ML estimates for possibly hypothetical materials (not first-principles results)

Within an ML model of a dielectric-dependent hybrid+SOC, the potassium niobate/SrxPb1−xTiO3 (x = 0.5) heterojunction, strained to Sr0.5Pb0.5Zr0.5Ti0.5O3 (001) (remark: this method failed a lab check) is found to have an electron barrier from the first layer into the second of 0.50 eV.